These calculated values have been blurred a little, so none is exact

| Crystal | Symmetry | System | Method | Remark | Result |
|---|---|---|---|---|---|
| cubic Y2O3 | Ia-3 | nearest-neighbour pair of substitutional F on the O site and F at a site normally held by O | approximate HSE06 | - | binding energy evaluated at the conduction band's bottom -0.48 eV |
| α-quartz SiO2 | - | V_O-V_Si complex | approximate HSE06 | - | pair binding energy at total charge 0 5.06 eV |
| β-Ga2O3 | - | Si occupying one Ga site adjacent to S substituting for O | approximate HSE06 | S_O–Si_Ga(+7) may not be converged; S_O–Si_Ga(+5) has rearranged away from the named sites; S_O–Si_Ga(+5) may not be converged; the host may rearrange around S_O–Si_Ga(+5); the host may rearrange around S_O–Si_Ga(+7) | (+7/+5) level measured from the valence band maximum -0.03 eV |
| monoclinic HfO2 | P21/c | Sr_Hf-Ta_Hf complex | approximate HSE06 | the host may rearrange around Sr_Hf–Ta_Hf(+2); the host may rearrange around Sr_Hf–Ta_Hf(+1) | thermodynamic +2/+1 level above the valence band 0.14 eV |
| CaF2 | Fm-3m | complex of Y replacing a Ca atom and an extra, interstitial F atom | approximate HSE06 | the host may rearrange around Y_Ca–F_i(-1) | binding energy (attraction positive) for Y_Ca(0) + F_i(-1) → Y_Ca–F_i(-1) 0.58 eV |
| diamond cubic Si | Fd-3m | Sb on Si's site next to Te on Si's site | approximate HSE06 | - | binding energy for all-neutral constituents 0.91 eV |
| HfZrO4 | Pc | nearest-neighbour pair of the La-on-Hf substitution and Sr occupying one Hf site, an ordered alloy | approximate HSE06 | the host may rearrange around La_Hf–Sr_Hf(+1) | transition level for +1/0 relative to the VBM 0.21 eV |
| wurtzite GaN | P63mc | Be on Ga's site next to a vacancy of Ga | approximate HSE06 | Be_Ga–v_Ga(-4) may not be converged; Be_Ga–v_Ga can rearrange into a lower defect | stabilization energy of the pair in Be_Ga(-1) + v_Ga(-3) → Be_Ga–v_Ga(-4) -0.98 eV |
| rhombohedral LaAlO3 | - | Si occupying one Al site and a vacancy on the O sublattice side by side | approximate HSE06 | - | binding energy (positive if they attract) (Fermi level at mid-gap) -0.31 eV |
| diamond | - | C interstitial next to Al on the C sublattice | approximate HSE06 | the host may rearrange around Al_C–C_i(-3) | energy gain upon Al_C(-1) + C_i(-2) → Al_C–C_i(-3) 2.11 eV |
| bixbyite Sc2O3 | - | mobile interstitial P with charge -1 | approximate r2SCAN | - | kinetic barrier to long-range diffusion (in all three dimensions) 1.04 eV |
| 4H-SiC | - | O atom occupying a C site next to P replacing a Si atom | approximate HSE06 | - | binding energy associated with O_C(0) + P_Si(+1) → O_C–P_Si(+1) 1.46 eV |
| wurtzite ZnO | - | nearest-neighbour pair of Li occupying one Zn site and the Li_Zn substitutional defect | approximate HSE06 | Li_Zn probably holds its hole too weakly here | binding energy (positive if they attract) (Fermi level at the conduction band's bottom) -0.45 eV |
| zinc-blende InP | F-43m | nearest-neighbor pair of a Zn_In substitution and Cd replacing an In atom | approximate HSE06 | Cd_In–Zn_In(-1) may not be converged | defect-pair binding energy for Cd_In(-1) + Zn_In(-1) + h⁺ → Cd_In–Zn_In(-1) 0.18 eV |
| bixbyite In2O3 | Ia-3 | H interstitial with one Ga atom in place of a host In atom as its nearest neighbour | approximate HSE06 | - | binding energy (positive if they attract) (Ga_In(0) + H_i(+1) → Ga_In–H_i(+1)) 0.37 eV |
| α-Al2O3 | - | Ge on the Al site next to a Zr_Al substitution | approximate HSE06 | some electrons of Ge_Al–Zr_Al(-3) may be the host's own; some electrons of Ge_Al–Zr_Al(-4) may be the host's own; Ge_Al–Zr_Al(-4) may not be converged; the host may rearrange around Ge_Al–Zr_Al(-4) | transition level above valence band (-3/-4) 7.59 eV |